ML-r2SCAN+rVV10 gives the monolayer PtSe$_{2}$/In(001) interface an unrelaxed work of adhesion of 0.51 J/m2.
ML-r2SCAN+rVV10 predicts that the monolayer ZrS$_{3}$/W(110) interface has an unrelaxed work of adhesion of 4.91 J/m2.
ML-r2SCAN+rVV10 gives the monolayer PtS$_{2}$/Os(0001) interface an unrelaxed work of adhesion of 1.91 J/m2.
ML-r2SCAN+rVV10 gives monolayer GeS on NbC(100) an unrelaxed work of adhesion of 0.83 J/m2.
ML-r2SCAN+rVV10 gives monolayer WSe2 on W(111) an unrelaxed work of adhesion of 1.34 J/m2.
ML-r2SCAN+rVV10 gives the monolayer GeSe/Pd(100) interface an unrelaxed work of adhesion of 2.93 J/m2.
ML-r2SCAN+rVV10 gives the monolayer ZrS$_{2}$/PdBi$_{2}$ interface an unrelaxed work of adhesion of 0.47 J/m2.
ML-r2SCAN+rVV10 predicts that the monolayer BiOBr/Ti(0001) interface has an unrelaxed work of adhesion of 2.52 J/m2.
ML-r2SCAN+rVV10 predicts that the monolayer PbI$_{2}$/Tl(10$\bar{1}$0) interface has an unrelaxed work of adhesion of 0.25 J/m2.
ML-r2SCAN+rVV10 predicts that the monolayer arsenene/Zn(0001) interface has an unrelaxed work of adhesion of 0.47 J/m2.
ML-r2SCAN+rVV10 predicts that the monolayer WSSe (Se side down)/NiAl(110) interface has an unrelaxed work of adhesion of 0.45 J/m2.
ML-r2SCAN+rVV10 predicts that monolayer BiOBr on VSe2 has an unrelaxed work of adhesion of 0.24 J/m2.